Estimated by a model fitted to DFT

We ran ML-estimated r2SCAN+rVV10 on the LaZn5 (10-10)/Cs2P3 (001) interface (remark: this method failed a lab check: work of separation) and found that its work of separation is 0.3 J m⁻².
We ran ML-estimated r2SCAN+rVV10 on the GaP (110)/CaTe (100) interface and found that its work of separation is 0.3 J m⁻².
When P4/mmm TiAl(101) on Cmcm La3TaO7(110) is calculated with ML-estimated r2SCAN+rVV10 (remark: this method failed a lab check: work of separation), the work of separation is 1.6 J m⁻².
We ran ML-estimated r2SCAN+rVV10 on I4/mmm HfH2(101) on I4/mcm Ta2B(211) and found that its work of separation is 3.2 J m⁻².
When Fm-3m KI(110) on R3m GeTe(11-20) is calculated with ML-estimated r2SCAN+rVV10, the work of separation is 0.3 J m⁻².
When the Nd2O2Te (103)/LaOF (100) interface is calculated with ML-estimated r2SCAN+rVV10, the work of separation is 1 J m⁻².
We ran ML-estimated r2SCAN+rVV10 on Pm-3n Nb3Au(110) on F-43m HfPdSn(110) (remark: this method failed a lab check: work of separation) and found that its work of separation is 3.6 J m⁻².
We ran ML-estimated r2SCAN+rVV10 on the Ba2SnO4 (001)/LaInO3 (001) interface and found that its work of separation is 0.8 J m⁻².
We ran ML-estimated r2SCAN+rVV10 on a Cu (001) coating on Li2CO3 (001) (remark: this method failed a lab check: a work of adhesion's change between two substrates) and found that its work of separation is 0.5 J m⁻².
We ran ML-estimated r2SCAN+rVV10 on the CaMg2Sb2 (0001)/InS (010) interface and found that its work of separation is 0.9 J m⁻².
We ran ML-estimated r2SCAN+rVV10 on P-6m2 MoP(0001) on Imm2 SrSi6N8(110) (remark: this method failed a lab check: work of separation) and found that its work of separation is 3.9 J m⁻².
When Cmc21 SrBi2Ta2O9(100) on Fm-3m AgCl(100) is calculated with ML-estimated r2SCAN+rVV10, the work of separation is 0.8 J m⁻².
When the NiSb2 (110)/TaGe2 (10-11) interface is calculated with ML-estimated r2SCAN+rVV10, the work of separation is 2.1 J m⁻².
When the Al (111)/LaTe (100) interface is calculated with ML-estimated r2SCAN+rVV10, the work of separation is 1.1 J m⁻².
We ran ML-estimated r2SCAN+rVV10 on Fm-3m Rb2PtCl6(100) on P42/mnm SnO2(100) and found that its work of separation is 0.2 J m⁻².
We ran ML-estimated r2SCAN+rVV10 on an Ir (111) coating on LaInO3 (010) (remark: this method failed a lab check: a work of adhesion's change between two substrates) and found that its work of separation is 2 J m⁻².
When P21/c Co2Al9(101) on P-3m1 Hf2N2S(0001) is calculated with ML-estimated r2SCAN+rVV10 (remark: this method failed a lab check: work of separation), the work of separation is 2 J m⁻².
We ran ML-estimated r2SCAN+rVV10 on I4/mcm Ta2Ni(110) on P63/mmc WS2(0001) (remark: this method failed a lab check: work of separation) and found that its work of separation is 1.6 J m⁻².
When Pmmn Cu3Al(001) on C2/m Ni3Sn4(100) is calculated with ML-estimated r2SCAN+rVV10, the work of separation is 2.9 J m⁻².
We ran ML-estimated r2SCAN+rVV10 on the MgAg (110)/SrRuO3 (100) interface and found that its work of separation is 2.3 J m⁻².
When the ZrSi2 (010)/Ti2AlN (0001) interface is calculated with ML-estimated r2SCAN+rVV10, the work of separation is 5.3 J m⁻².
When the ThN (111)/RbI (100) interface is calculated with ML-estimated r2SCAN+rVV10 (remark: this method failed a lab check: work of separation), the work of separation is 0.4 J m⁻².
We ran ML-estimated r2SCAN+rVV10 on the Cu2GeS3 (010)/cubic CdS (110) interface and found that its work of separation is 0.5 J m⁻².
We ran ML-estimated r2SCAN+rVV10 on the hexagonal Co (10-11)/FeNi3 (110) interface and found that its work of separation is 4.5 J m⁻².